Estimates, from a fitted model

Columns: ML-estimated fundamental band gap [eV]; ML-estimated Debye temperature [K]
AsClHg₃Se₄: 2.2, 144
AlGa0.95Sc0.05O3: 6.2, 740
CeGdS₃: 1.3, 282
Mg2.92Ca0.08N2: 3.0, 721
CsIn₂AgSe₄: 1.6, 153
Zr₀.₉Si₀.₁O₂: 5.5, 559
Cr0.2Re0.8O2: 0.63, 505
Cu₀.₃₂Bi₁.₈Sb₀.₂Se₃: 0.66, 162
Ga₄Pb₂O₉F₂ (space group C2/m): 2.7, 387
C₂Pb₂O₇: 3.8, 264
Ba₄Pt₃Se₁₀ (space group I4/mmm): 1.0, 180
zirconium tetraiodide (ZrI₄): 2.4, 113
Li₃In₃Ga₂Ge₃Se₁₅: 2.4, 220
V₃BiO₉: 2.1, 335
PrTmS₃: 2.2, 281
Sr₀.₉₈Na₀.₀₂O: 5.9, 424
Cs2AgBi0.81Sb0.19Br6: 2.1, 137
Rb2Zn3S4 (space group P2/c): 3.8, 246
Sc₄Os₀.₈Pd₀.₂Cl₄: 0.77, 291
CuAl₀.₆Ga₀.₄S₂: 2.9, 365
MnNb₄O₁₀.₅₆F₀.₄₄: 2.4, 499
CsDyCdTe₃: 1.8, 136
GaBi0.1Sb0.9: 0.44, 257
K₂CaHf₂S₆: 2.5, 245
KDyS₃O₁₁: 7.2, 321
GaAs₀.₂N₀.₈: 1.9, 528
CaBiFO₂: 3.5, 272
ordered InSb₀.₅As₁.₅: 0.53, 210
Co₅Cd₈O₁₅F: 1.9, 354
Cs₀.₁₅Ag₀.₈₅Br: 2.6, 124
Sr₄TiRu₃O₁₂ (space group R3̄m): 0.52, 413
BaKP: 1.3, 205